Formula	Symmetry	Method	Intraband plasma frequency [eV]
tetragonal Ti4Co5Zn	P4/mmm, No. 123	ML-r²SCAN	3.15
rhombohedral CePa3Se8	R-3m, No. 166	ML-r2SCAN+rVV10	0.67
cubic RuSiAuAl	F-43m, No. 216	ML-r²SCAN	5.60
rhombohedral Pd7P3	R-3, No. 148	ML-r²SCAN	2.92